| formula | symmetry | method | result |
|---|---|---|---|
| Ba2MgAu3Al4 | P-4m2 | ML-DFT (r2SCAN) | plasma frequency ωp 4.19 eV |
| BaPtRu₂ | #105 | ML-DFT (r2SCAN) | plasma frequency ωp 3.48 eV |
| SnCoPdGe₂ | #119 | ML-DFT (r2SCAN) | plasma frequency ωp 4.24 eV |
| Ba₁₂Pd₅Pt | #12 | ML-r²SCAN+rVV10 | plasma frequency ωp 2.09 eV |
| La₅Pt₂Au₂ | #64 | ML-DFT (r2SCAN) | plasma frequency ωp 2.20 eV |
| Ag₄S₂F | #63 | ML-DFT (r2SCAN) | plasma frequency ωp 2.73 eV |
| Sr₇Sn₄Ge₉IrAu₆ | #11 | ML-DFT (r2SCAN) | plasma frequency ωp 3.23 eV |
| Nb₂MoMgSn | #123 | ML-DFT (r2SCAN) | plasma frequency ωp 4.10 eV |
| Ba₂Al₅Ge₃ | #148 | ML-DFT (r2SCAN) | plasma frequency ωp 3.00 eV |
| NbZn₂In | #123 | ML-DFT (r2SCAN) | plasma frequency ωp 4.64 eV |
| Pt₇PdB₂ | #139 | ML-DFT (r2SCAN) | plasma frequency ωp 5.40 eV |
| LaZr2Bi | P4/mmm | ML-r²SCAN+rVV10 | plasma frequency ωp 3.83 eV |
| LiLa₄N₄ | #44 | ML-r²SCAN, from the Fermi surface | mean plasma frequency 2.12 eV |
| Ba₂Ti₃Si₄ | #12 | ML-DFT (r2SCAN) | plasma frequency ωp 1.70 eV |
| Ca₃Ga₁₃Bi₈Au₅ | #71 | ML-DFT (r2SCAN) | plasma frequency ωp 3.25 eV |
| Mg12Zr2Fe3Si6Pt3Rh | P-6m2 | ML-DFT (r2SCAN) | plasma frequency ωp 2.27 eV |